junction between Mg₀.₁₂₅Zn₀.₈₇₅O and Cd₀.₂₅Zn₀.₇₅O, (0001) orientation, at the in-plane lattice constant of GaN
functional: ML-HSE06 + spin-orbit coupling
remark: this method failed a lab check
CBO (Cd₀.₂₅Zn₀.₇₅O relative to Mg₀.₁₂₅Zn₀.₈₇₅O): -0.74 eV

junction between Si₀.₁₈₇₅Ge₀.₈₁₂₅ and Si₀.₇₈₁₂₅Ge₀.₁₅₆₂₅Sn₀.₀₆₂₅, (001) orientation, at the in-plane lattice constant of Si
functional: ML-HSE06 + spin-orbit coupling
remark: this method failed a lab check
CBO (Si₀.₇₈₁₂₅Ge₀.₁₅₆₂₅Sn₀.₀₆₂₅ relative to Si₀.₁₈₇₅Ge₀.₈₁₂₅): -0.28 eV

junction between AlAs₀.₄₃₇₅Sb₀.₅₆₂₅ and GaAs₀.₅Sb₀.₅, (001) orientation, at the in-plane lattice constant of InAs
functional: ML-HSE06 + spin-orbit coupling
remark: this method failed a lab check
CBO (GaAs₀.₅Sb₀.₅ relative to AlAs₀.₄₃₇₅Sb₀.₅₆₂₅): -0.59 eV

junction between In₀.₁₈₇₅Ga₀.₈₁₂₅As and Si, (001) orientation, at the in-plane lattice constant of In₀.₃₁₂₅Al₀.₆₈₇₅As
functional: ML-HSE06 + spin-orbit coupling
remark: this method failed a lab check
CBO (Si relative to In₀.₁₈₇₅Ga₀.₈₁₂₅As): -0.36 eV

junction between In₀.₈₇₅Ga₀.₁₂₅As and Zn₀.₈₇₅Mg₀.₁₂₅S₀.₃₁₂₅Te₀.₆₈₇₅, (001) orientation, at the in-plane lattice constant of InP
functional: ML-HSE06 + spin-orbit coupling
remark: this method failed a lab check
CBO (Zn₀.₈₇₅Mg₀.₁₂₅S₀.₃₁₂₅Te₀.₆₈₇₅ relative to In₀.₈₇₅Ga₀.₁₂₅As): 1.12 eV

Si/GaAs0.875P0.125 on Ge(110)
functional: ML-HSE06 + spin-orbit coupling
remark: this method failed a lab check
CBO (GaAs₀.₈₇₅P₀.₁₂₅ relative to Si): 0.43 eV

junction between Zn₀.₄₃₇₅Cd₀.₅₆₂₅S₀.₂₅Te₀.₇₅ and In₀.₀₆₂₅Ga₀.₉₃₇₅Sb, (001) orientation, at the in-plane lattice constant of InAs
functional: ML-HSE06 + spin-orbit coupling
remark: this method failed a lab check
CBO (In₀.₀₆₂₅Ga₀.₉₃₇₅Sb relative to Zn₀.₄₃₇₅Cd₀.₅₆₂₅S₀.₂₅Te₀.₇₅): 0.04 eV

junction between GaAs₀.₅₆₂₅Sb₀.₄₃₇₅ and InP, (001) orientation, at the in-plane lattice constant of GaSb
functional: ML-HSE06 + spin-orbit coupling
remark: this method failed a lab check
CBO (InP relative to GaAs₀.₅₆₂₅Sb₀.₄₃₇₅): 0.08 eV

junction between GaAs₀.₅P₀.₅ and Al₀.₁₈₇₅Ga₀.₈₁₂₅As₀.₇₅P₀.₂₅, (001) orientation, at the in-plane lattice constant of Si
functional: ML-HSE06 + spin-orbit coupling
remark: this method failed a lab check
CBO (Al₀.₁₈₇₅Ga₀.₈₁₂₅As₀.₇₅P₀.₂₅ relative to GaAs₀.₅P₀.₅): -0.03 eV

junction between GaSb and Hg₀.₁₂₅Cd₀.₈₇₅Se, (001) orientation, at the in-plane lattice constant of Al₀.₁₈₇₅Ga₀.₈₁₂₅Sb
functional: ML-HSE06 + spin-orbit coupling
remark: this method failed a lab check
CBO (Hg₀.₁₂₅Cd₀.₈₇₅Se relative to GaSb): -0.74 eV

junction between In₀.₇₅Ga₀.₂₅P and GaAs, (110) orientation, at the in-plane lattice constant of GaAs
functional: ML-HSE06 + spin-orbit coupling
remark: this method failed a lab check
CBO (GaAs relative to In₀.₇₅Ga₀.₂₅P): 0.00 eV

junction between Si₀.₄₃₇₅Ge₀.₅₆₂₅ and Hg₀.₂₅Zn₀.₃₇₅Mg₀.₃₇₅S, (110) orientation, at the in-plane lattice constant of Ge
functional: ML-HSE06 + spin-orbit coupling
remark: this method failed a lab check
CBO (Hg₀.₂₅Zn₀.₃₇₅Mg₀.₃₇₅S relative to Si₀.₄₃₇₅Ge₀.₅₆₂₅): -0.25 eV

junction between In₀.₁₈₇₅Al₀.₆₂₅Ga₀.₁₈₇₅Sb and In₀.₃₁₂₅Al₀.₆₈₇₅As, (001) orientation, at the in-plane lattice constant of InP
functional: ML-HSE06 + spin-orbit coupling
remark: this method failed a lab check
CBO (In₀.₃₁₂₅Al₀.₆₈₇₅As relative to In₀.₁₈₇₅Al₀.₆₂₅Ga₀.₁₈₇₅Sb): -0.10 eV

junction between In₀.₃₇₅Al₀.₆₂₅P and In₀.₅Ga₀.₅Sb, (001) orientation, at the in-plane lattice constant of GaSb
functional: ML-HSE06 + spin-orbit coupling
remark: this method failed a lab check
CBO (In₀.₅Ga₀.₅Sb relative to In₀.₃₇₅Al₀.₆₂₅P): 0.18 eV

junction between In₀.₈₁₂₅Al₀.₁₈₇₅As and In₀.₆₂₅Al₀.₃₇₅As₀.₇₅P₀.₂₅, (001) orientation, at the in-plane lattice constant of GaSb
functional: ML-HSE06 + spin-orbit coupling
remark: this method failed a lab check
CBO (In₀.₆₂₅Al₀.₃₇₅As₀.₇₅P₀.₂₅ relative to In₀.₈₁₂₅Al₀.₁₈₇₅As): 0.33 eV

junction between GaSb and In₀.₆₂₅Al₀.₃₁₂₅Ga₀.₀₆₂₅P, (001) orientation, at the in-plane lattice constant of ZnTe
functional: ML-HSE06 + spin-orbit coupling
remark: this method failed a lab check
CBO (In₀.₆₂₅Al₀.₃₁₂₅Ga₀.₀₆₂₅P relative to GaSb): -0.14 eV

junction between Al₀.₆₈₇₅Ga₀.₃₁₂₅As₀.₃₁₂₅P₀.₆₈₇₅ and MgS₀.₈₇₅Te₀.₁₂₅, (110) orientation, at the in-plane lattice constant of GaAs
functional: ML-HSE06 + spin-orbit coupling
remark: this method failed a lab check
CBO (MgS₀.₈₇₅Te₀.₁₂₅ relative to Al₀.₆₈₇₅Ga₀.₃₁₂₅As₀.₃₁₂₅P₀.₆₈₇₅): 0.25 eV

junction between Al₀.₃₇₅Ga₀.₆₂₅As₀.₀₆₂₅P₀.₉₃₇₅ and GaAs₀.₆₂₅P₀.₃₇₅, (110) orientation, at the in-plane lattice constant of Ge
functional: ML-HSE06 + spin-orbit coupling
remark: this method failed a lab check
CBO (GaAs₀.₆₂₅P₀.₃₇₅ relative to Al₀.₃₇₅Ga₀.₆₂₅As₀.₀₆₂₅P₀.₉₃₇₅): 0.02 eV

junction between In₀.₀₆₂₅Al₀.₉₃₇₅Sb and Hg₀.₆₂₅Cd₀.₃₇₅S₀.₈₇₅Te₀.₁₂₅, (001) orientation, at the in-plane lattice constant of GaSb
functional: ML-HSE06 + spin-orbit coupling
remark: this method failed a lab check
CBO (Hg₀.₆₂₅Cd₀.₃₇₅S₀.₈₇₅Te₀.₁₂₅ relative to In₀.₀₆₂₅Al₀.₉₃₇₅Sb): -1.53 eV

In0.5Al0.4375Ga0.0625As/In0.8125Ga0.1875As on InP(001)
functional: ML-HSE06 + spin-orbit coupling
remark: this method failed a lab check
CBO (In₀.₈₁₂₅Ga₀.₁₈₇₅As relative to In₀.₅Al₀.₄₃₇₅Ga₀.₀₆₂₅As): -0.57 eV

junction between Al₀.₅₆₂₅Ga₀.₄₃₇₅As and GaSb, (110) orientation, at the in-plane lattice constant of GaAs
functional: ML-HSE06 + spin-orbit coupling
remark: this method failed a lab check
CBO (GaSb relative to Al₀.₅₆₂₅Ga₀.₄₃₇₅As): -0.27 eV

junction between Ge and In₀.₃₁₂₅Ga₀.₆₈₇₅As₀.₄₃₇₅P₀.₅₆₂₅, (001) orientation, at the in-plane lattice constant of GaAs
functional: ML-HSE06 + spin-orbit coupling
remark: this method failed a lab check
CBO (In₀.₃₁₂₅Ga₀.₆₈₇₅As₀.₄₃₇₅P₀.₅₆₂₅ relative to Ge): 0.06 eV

AlAs0.8125P0.1875/In0.5625Al0.4375As on In0.375Al0.625As(001)
functional: ML-HSE06 + spin-orbit coupling
remark: this method failed a lab check
CBO (In₀.₅₆₂₅Al₀.₄₃₇₅As relative to AlAs₀.₈₁₂₅P₀.₁₈₇₅): -0.05 eV

junction between MgS₀.₃₇₅Se₀.₆₂₅ and Hg₀.₂₅Mg₀.₇₅S₀.₃₁₂₅Se₀.₆₈₇₅, (001) orientation, at the in-plane lattice constant of InP
functional: ML-HSE06 + spin-orbit coupling
remark: this method failed a lab check
CBO (Hg₀.₂₅Mg₀.₇₅S₀.₃₁₂₅Se₀.₆₈₇₅ relative to MgS₀.₃₇₅Se₀.₆₂₅): -0.93 eV